Surrogate-model predictions

surrogate r²SCAN+rVV10 predicts that Pm-3m NdCd(100) on Fd-3m MgCu2(110) has an interfacial work of separation of 2.5 J m-2.